# Properties predicted by machine learning

Calculations on substitutional Fe on the Cd site in Be<sub>2</sub>CdSe<sub>3</sub> (#43) with ML-HSE06 (remark: further charges may be stable) yield a trap level E<sub>t</sub> − E<sub>v</sub> (0/+1) of 0.33 eV. With ML-r2SCAN+rVV10, we obtain for Li<sub>3</sub>O<sub>3</sub>Pb(101) (#136) an ionization energy of 4.78 eV. Calculations on monolayer ZrSe2 on MoSi2(110) with ML-r2SCAN+rVV10 yield an unrelaxed interfacial cleavage energy of 0.90 J/m^2. Calculations on Ti and Ba on each other's sites in Ba2TiO4 (Pna21) (charge: 0) with ML-r²SCAN yield a defect formation energy E<sub>form</sub> of a closely spaced antisite pair of 5.09 eV. Calculations on glassy Ga–Sr–O (36.1 at.% Ga, 4.9 at.% Sr and 59 at.% O) with an ML model of a learned potential yield a ρ<sub>mass</sub> of 4.24 g/cc. With ML-HSE06+SOC, we obtain for Al0.0625Ga0.9375N/In0.125Ga0.875N on AlN(0001) (remark: this method failed a lab check) a band offset CBM(second layer) − CBM(first layer) of -0.48 eV. Calculations on amorphous Si65La29Ti6 oxide with an ML model of a learned potential yield a ρ<sub>mass</sub> of 3.55 g/cc. Calculations on In<sub>5</sub>Mn<sub>2</sub>Ni<sub>4</sub> (#10) with ML-r²SCAN yield a predicted electronic band gap of 0.00 eV. With ML-r²SCAN, we obtain for Ac<sub>2</sub>Ca<sub>3</sub>La<sub>2</sub>Mg<sub>3</sub>N<sub>8</sub> (#15) (remark: without LO-TO splitting) a highest-frequency Γ mode without LO–TO splitting of 591 cm^-1. Calculations on YRh5 on ZnO(0001) with ML-r2SCAN with HSE06 band edges (remark: this method failed a lab check) yield an electron injection barrier of -0.42 eV. With ML-r2SCAN+rVV10, we obtain for a stack of two Nb<sub>3</sub>SI<sub>7</sub> monolayers (remark: this method failed a lab check) a work of separation W<sub>sep</sub> of 0.256 J/m^2. With ML-r2SCAN+rVV10, we obtain for CaCrO<sub>4</sub>(100) (I4<sub>1</sub>/amd) with an InN(0001)A (P6<sub>3</sub>mc) overlayer (remark: this method failed a lab check) a W<sub>sep</sub> of 1.10 J/m^2. Calculations on a film of WSi<sub>2</sub>(001) (I4/mmm) on LaBO<sub>3</sub>(101) (Pnma) with ML-r2SCAN+rVV10 with HSE06 band edges (remark: this method failed a lab check) yield an electron injection barrier of 2.70 eV. Calculations on crystalline Ag3Re on amorphous Al2O3 with ML-r²SCAN (remark: a learned potential made the glass) yield a work of separation with slabs frozen at the interface geometry of 0.79 J/m^2. Calculations on melt-quenched amorphous CaCoTa (atomic ratio Ca:Co:Ta = 46:44:10) with ML-r²SCAN (remark: a learned potential made the glass) yield a ΔE<sub>f</sub> of 0.16 eV per atom. With ML-r²SCAN, we obtain for a film of ScNi<sub>2</sub> on GaN(0001) an interfacial energy σ of 0.29 J/m^2.